Output of a DFT surrogate for possibly hypothetical materials

ML-r²SCAN gives Ni19Pb12 (space group C2) a ρλ of 24 ×10⁻¹⁶ Ω m².